Estimates, from a fitted model

For each compound: ML-estimated elastic stiffness constant C11 [GPa]; ML-estimated incompressibility [GPa]; ML-estimated average atomic volume [Å³ per atom]; ML-estimated Debye temperature [kelvins]; ML-estimated formation enthalpy [eV atom⁻¹]
Zr2Ga9RhGe2: 160, 96, 17.13, 308, -0.48
RbBaF3: 71, 38.0, 22.0, 245, -3.64
LiTl2BrO6: 90, 49.9, 14.47, 242, -0.74
Bi7Mo3: 90, 63, 25.5, 158, 0.13
ZnPdSeO6: 280, 134, 10.77, 420, -0.90
YNi2Al2C: 230, 141, 13.97, 437, -0.60
Pt0.15Al0.85Ru4As12: 210, 136, 17.79, 364, -0.37
Cu5P3BrO12 [P6_3/m]: 160, 72, 11.96, 422, -1.71
Yb0.2Pr0.8: 41, 24.7, 36.4, 142, -0.05
Fe2Mo3Se8 [P6_3mc]: 140, 54, 19.71, 244, -0.60
ZrNiCl6: 31, 14.8, 24.3, 216, -1.69
SAu2O6: 72, 29.9, 14.48, 198, -0.57
LiNiCl3: 51, 25.5, 19.56, 248, -1.44
Ti0.56V0.44 [Im-3m]: 150, 119, 15.96, 287, -0.01
TlCd0.92Ba0.08F3 [Pm-3m]: 90, 53, 17.21, 218, -2.23
Na3PSe3: 36, 22.5, 25.0, 203, -0.94
Fe0.32Ni0.68: 240, 179, 11.31, 451, -0.08
Al0.8Co6.32Cr0.528Ge0.352: 230, 181, 11.49, 425, -0.11
Ba5ZnS6: 78, 48.2, 29.0, 240, -2.16
FeNiPt: 260, 208, 12.89, 318, -0.19
RbYSe2: 74, 39.3, 30.2, 236, -2.00
La2CaCd16: 90, 55, 23.5, 214, -0.23
RbNaSO4: 64, 35.1, 14.95, 343, -2.09
Al4Ni2SnS9: 100, 47.8, 19.48, 329, -1.01
HoPd2B2C: 270, 183, 12.49, 341, -0.55
GdSi3N5: 320, 177, 11.41, 671, -1.46
SeB3: 250, 97, 12.07, 638, -0.20
Cs2SbIBr6 [Fm-3m]: 18, 12.5, 38.0, 110, -1.19
Ba2Pd: 30, 17.9, 40.8, 119, -0.44
HgI0.9Br0.1: 21, 16.3, 35.1, 97.7, -0.32
Zr5Ga2.95Sb0.05: 200, 109, 20.2, 334, -0.61
NiSi(BO3)2: 390, 177, 8.48, 823, -2.51